Estimated by a model fitted to DFT

Formula  Method  Remark  Ideal work of separation [J m⁻²]
Cu (100) on a MoP (10-11) substrate  estimated r2SCAN+rVV10  -  3.3
AuZn (100) on a Ni3S2 (10-11) substrate  estimated r2SCAN+rVV10  -  1.79
Ni (111) deposited on TiAl-terminated antiperovskite-structured Ti3AlN (001)  estimated r2SCAN+rVV10  this method has passed no lab check, and failed one on pairs that react  4.18
Rh2S3 (001) on a CsAu (110) substrate  estimated r2SCAN+rVV10  -  0.98
Cd (0001) deposited on Si-terminated W5Si3-structured W5Si3 (110)  estimated r2SCAN+rVV10  this method has passed no lab check, and failed one on pairs that react  1.37
P6/mmm VB2(10-12) on I-42d CdSnAs2(100)  estimated r2SCAN+rVV10  this method failed a lab check: work of separation  2
Fm-3m Co2FeAl(100) on Cmce KO(111)  estimated r2SCAN+rVV10  this method failed a lab check: work of separation  0.39
Ti3Al (10-10) on a Si2N2O (100) substrate  estimated r2SCAN+rVV10  this method failed a lab check: work of separation  4.19
Cu (001) deposited on rock salt-structured LiF (001)  estimated r2SCAN+rVV10  this method failed a lab check: a work of adhesion's change between two substrates  0.37
FePd (101) on a Mo3Si (111) substrate  estimated r2SCAN+rVV10  -  3.95
Hf (0001) deposited on rhombohedral trifluoride-structured AlF3 (01−12)  estimated r2SCAN+rVV10  this method failed a lab check: a work of adhesion's change between two substrates  1.06
TaN (11-20) [P-62m] on a SrHg (100) substrate  estimated r2SCAN+rVV10  -  2.48
Co2B (101) on a PbF2 (110) substrate  estimated r2SCAN+rVV10  this method failed a lab check: work of separation  1.01
CuGaSe2 (101) on a Na2O (111) substrate  estimated r2SCAN+rVV10  -  0.4
CsICl2 (10-11) on a La2O2S (01-11) substrate  estimated r2SCAN+rVV10  -  0.74
YCu5 (10-10) on a Cu (110) substrate  estimated r2SCAN+rVV10  -  3.05
P4/mmm MnGa(001) on F-43m ScNiSb(100)  estimated r2SCAN+rVV10  this method failed a lab check: work of separation  2.66
I4/mmm Pa(110) on Fm-3m PtIn2(111)  estimated r2SCAN+rVV10  -  2.62
FeAl3Si2 (001) on a VFeSb (100) substrate  estimated r2SCAN+rVV10  this method failed a lab check: work of separation  3.38
CuBS2 (101) on a TbN (100) substrate  estimated r2SCAN+rVV10  -  1.24
Au(111) on ScB2(10−11) (aluminium diboride structure)  estimated r2SCAN+rVV10  this method has passed no lab check, and failed one on pairs that react  2.69
I4/mcm Hf2Si(211) on F-43m Li2AgSb(110)  estimated r2SCAN+rVV10  this method failed a lab check: work of separation  1.84
CoPt (100) on a B13C2 (01-15) substrate  estimated r2SCAN+rVV10  -  3.73
P-3m1 Sb2Te(0001) on P63mc ZnS(0001)A  estimated r2SCAN+rVV10  this method failed a lab check: work of separation  0.44